compound	space group	method	C12 [GPa]
tetragonal Zn₅Cr₃Ga₅Ni₃	#139	ML-r2SCAN	70